{"formula": "Rb2ZnSi2O6", "sg": "C2221", "xc": "ML-r2SCAN shifted to the HSE06 gap", "direct optical absorption onset E_onset at 1 μm⁻¹ [eV]": 6.28}
{"formula": "LiAg4At5", "sg": "No. 166", "xc": "ML-r2SCAN+rVV10 shifted to the HSE06 gap", "direct optical absorption onset E_onset at 1 μm⁻¹ [eV]": 1.81}